README: all listed values are machine-learned estimates of what the stated method would give and should not be cited as calculations or measurements. Some random noise has been added.

Surrogate r2SCAN puts the segregation energy (best interface site versus semiconductor bulk, negative values favour pile-up) for one Zn atom in place of a host Si atom at the Si (111) face beneath a layer of ScIr (remark: an idealized interface) at -1.84 eV.
The predicted E_bind (neutral pair from neutral constituents, energy released on pairing) for interstitial Ru next to interstitial Zr in ceria (CeO2) (Fm-3m), using surrogate HSE06, is 0.6 eV.
The surrogate r2SCAN result for the bulk-to-interface transfer energy (dopant energy at the best interface site minus that in the semiconductor) of V₃Pt (relaxed from COD 1538794) on Si (111) with interstitial W at the interface (remark: an idealized interface) is -2.33 eV.
Within the surrogate r2SCAN approximation, the interfacial segregation energy (energy at the preferred interface site, taking the semiconductor interior as zero) for substitutional Al on the Si site at the Si (001) face beneath a layer of NbGe₂ (remark: an idealized interface) takes the value -1.13 eV.
Surrogate HSE06 predicts the complex binding energy for neutral pair from neutral constituents (isolated defects minus complex) for a vacancy of O next to interstitial Cl in alpha-SnO (P4/nmm) to be about 1.4 eV.
The binding energy of the added interstitial that surrogate HSE06 assigns to the defect in α-germanium made by adding the Mn_i defect to a vacancy whose nearest neighbours include four Sn (remark: all defects neutral) is 1.9 eV.
The surrogate HSE06 prediction for the complex binding energy for neutral defects (> 0 is attractive) of a V_C-Fe_i pair in 3C-SiC is 4.4 eV.
The table lists the surrogate HSE06 pair binding energy for one Al atom adsorbed on the sheet with one Al atom adsorbed on the sheet as its nearest neighbour in MoSe₂ monolayer (remark: all defects neutral) as 2.5 eV.
For Ge occupying one Si site at the interface that Si (001) forms with WNi₄ (relaxed from COD 1523560) (remark: an idealized interface), the interfacial segregation energy (energy at the preferred interface site, taking the semiconductor interior as zero) expected from surrogate r2SCAN is -0.1 eV.
We consider an interstitial Cr atom at the Ge (111) face beneath a layer of PdSi (remark: an idealized interface), for which the surrogate r2SCAN best-site segregation energy is -1.94 eV.
For reference, the surrogate HSE06 E_bind (neutral defects, positive = bound) for the Cr-Au pair (Crᵢ–Au_Si) in zinc blende Si₀.₅Ge₀.₅ (long-range-ordered alloy) is about 1.71 eV.
System: Sr (111) on N-terminated Ta₂N (-12-11) (ε-Fe2N structure) with 4.9e14 C atoms per square centimetre trapped beneath the film (remark: this method has passed no lab check, and failed one on pairs that react); functional: surrogate r2SCAN+rVV10; separation energy per unit area (after relaxation, impurity kept on the side that minimizes the energy): about 1.8 J m-2.
When the Cu–H complex (Cu_{Ga}–H_{As}) in GaAs is treated with surrogate HSE06, the E_bind (energy released on pairing) for neutral pair from neutral constituents is 1.3 eV.
